Estimates, from a fitted model

Columns: ML-estimated band gap [electronvolts]; ML-estimated total thermal conductivity [W/(m K)]
HoAlSe3: 2.36, 1.1
CaSbNO2 (space group Pnma): 2.73, 2.9
Cs1.84Rb0.16AgLuCl6: 5.32, 0.47
K6La4Ti3Se9S6: 1.61, 0.9
Al0.64In0.1105Ti0.0195Ga0.23N: 4.16, 12
rhombohedral NaBi(PSe3)2 (space group R-3): 1.43, 1.0
Tl2SnAs1.2Ga0.8S6: 1.93, 0.59
Sr3Bi4S9: 1.08, 0.9
CsP2AsSe7: 1.96, 0.78
hexagonal Ge0.97C0.03O2 (space group P6_3/mmc): 4.99, 12
Gd2S3O12: 6.69, 2.8
orthorhombic Na2K10SeO5 (space group Cmcm): 2.39, 1.4
CsPbI0.67Br2.33: 2.27, 0.23
monoclinic Cs2CeV2O8 (space group P2_1/c): 2.18, 1.5
SnV2Se7: 0.49, 1.1
K0.2Cs0.8ICl2: 2.63, 0.39
NaCe(PS3)2: 2.37, 1.1
Li2MgV4O12: 2.84, 2.4
AgHgPS4: 2.45, 0.58
Mn2Sb3Rh2O15: 1.50, 12
EuCdSnSe4: 1.93, 0.9
Pb0.62Ge0.38Se: 0.55, 0.59
Ge0.2Te0.37Pb0.63Se0.8: 0.59, 0.43
NaCu3Ge2O6: 2.52, 2.3